| formula | symmetry | system | theory | remark | result |
|---|---|---|---|---|---|
| tetragonal ZnAuGa<sub>2</sub>Te<sub>4</sub> | I-42m | - | ML-r²SCAN+rVV10 | - | opaque-surface solar absorptance α<sub>sol</sub> 68 % |
| rhombohedral Cs<sub>4</sub>MgBi<sub>2</sub> | R-3m | - | ML-r2SCAN meta-GGA | - | n<sub>max</sub> − n<sub>min</sub> 0.26 |
| tetragonal Ti<sub>9</sub>Ga<sub>5</sub>Ir<sub>24</sub>Rh | I4/mmm | - | ML-r2SCAN meta-GGA | - | ε<sub>2</sub> at 5 eV excluding the intraband (Drude) term 11 |
| monoclinic Sc<sub>2</sub>Si<sub>2</sub>O<sub>7</sub> | C2/m | In<sub>Sc</sub> center, optimal growth conditions for forming the defect | ML-r²SCAN with HSE06 band edges | further charges may be stable | formation energy at the VBM for charge state +1 -0.6 eV |